Estimates for ideal, clean interfaces

HfMo₂ (110) [Fd3̄m] on TaRuSb (110) [F4̄3m] / surrogate r2SCAN+rVV10 (remark: this method failed a lab check: work of separation) / work of separation W_sep 3.9 J/m^2
PdSe₂ (001) [Pbca] on CuCrO₂ (11̄02) [R3̄m] / surrogate r2SCAN+rVV10 / work of separation W_sep 0.69 J/m^2
AuSn₄ (010) [Ccce] on ScSb (100) [Fm3̄m] / surrogate r2SCAN+rVV10 / work of separation W_sep 0.76 J/m^2
LuRh₂ (100) [Fd3̄m] on YZn (110) [Pm3̄m] / surrogate r2SCAN+rVV10 / work of separation W_sep 3.62 J/m^2
WC (101̄0) [P6̄m2] on WSi₂ (110) [I4/mmm] / surrogate r2SCAN+rVV10 / work of separation W_sep 3.98 J/m^2
NaHF₂ (011̄2) [R3̄m] on HfO₂ (101̄) [P2₁/c] / surrogate r2SCAN+rVV10 / work of separation W_sep 1.19 J/m^2
TbTe (100) [Fm3̄m] on SrPd₅ (101̄0) [P6/mmm] / surrogate r2SCAN+rVV10 / work of separation W_sep 2.48 J/m^2
V₂AlC (0001) [P6₃/mmc] on Hf₂Te (001) [C2/m] / surrogate r2SCAN+rVV10 / work of separation W_sep 2.74 J/m^2
Mo (100) [Im3̄m] on Ti₃Se₄ (101̄0) [P6₃/m] / surrogate r2SCAN+rVV10 / work of separation W_sep 2.41 J/m^2
NbSe₂ (0001) [P6₃/mmc] on NiS (022̄1) [R3m] / surrogate r2SCAN+rVV10 / work of separation W_sep 0.55 J/m^2
Pnma BaCl2(001) on R-3m CaGa2As2(10-14) / surrogate r2SCAN+rVV10 / work of separation W_sep 0.53 J/m^2
MoC (101̄0) [P6̄m2] on ZnSe (110) [F4̄3m] / surrogate r2SCAN+rVV10 (remark: this method failed a lab check: work of separation) / work of separation W_sep 0.96 J/m^2
YAg (111) [Pm3̄m] on Mo₂N (001) [I4₁/amd] / surrogate r2SCAN+rVV10 / work of separation W_sep 2.79 J/m^2
Pd(001) on SrO-ended SrTiO3(001) (cubic perovskite structure) / surrogate r2SCAN+rVV10 (remark: this method failed a lab check: a work of adhesion's change between two substrates) / work of separation W_sep 1.18 J/m^2
NbN (101̄0) [P6̄m2] on Ca₃WO₆ (001) [P2₁/c] / surrogate r2SCAN+rVV10 (remark: this method failed a lab check: work of separation) / work of separation W_sep 1.8 J/m^2
PrScO₃ (001) [Pnma] on ZnSnP₂ (110) [I4̄2d] / surrogate r2SCAN+rVV10 / work of separation W_sep 1.25 J/m^2
Ni₃C (011̄2) [R3̄c] on Ta (110) [Im3̄m] / surrogate r2SCAN+rVV10 / work of separation W_sep 4.91 J/m^2
TaO₂ (110) [P4₂/mnm] on NbSb₂ (101̄) [C2/m] / surrogate r2SCAN+rVV10 / work of separation W_sep 0.93 J/m^2
Co₂Si (100) [Pnma] on TbZn (100) [Pm3̄m] / surrogate r2SCAN+rVV10 / work of separation W_sep 4.48 J/m^2
TbAs (100) [Fm3̄m] on Sr₂Nb₂O₇ (010) [Cmc2₁] / surrogate r2SCAN+rVV10 (remark: this method failed a lab check: work of separation) / work of separation W_sep 0.72 J/m^2
Al (111) [Fm3̄m] on AuZn (110) [Pm3̄m] / surrogate r2SCAN+rVV10 / work of separation W_sep 2.2 J/m^2
AgMg(110) on Ta-ended Ta2N(10−11) (ε-Fe2N structure) / surrogate r2SCAN+rVV10 (remark: this method has passed no lab check, and failed one on pairs that react) / work of separation W_sep 2.95 J/m^2
Pnma ThSe2(101) on I-42m Cu2CdSiTe4(110) / surrogate r2SCAN+rVV10 / work of separation W_sep 0.47 J/m^2
MnAl (001) [P4/mmm] on SrHfO₃ (010) [Pnma] / surrogate r2SCAN+rVV10 (remark: this method failed a lab check: work of separation) / work of separation W_sep 1.74 J/m^2